Output of a DFT surrogate.

[ML-r2SCAN+rVV10] amorphous Nb–C–N–H (23 at.% Nb, 29 at.% C, 13 at.% N and 35 at.% H, 2.686 g/cc) (remark: a learned potential made the glass): modulus of elasticity in tension = 303 GPa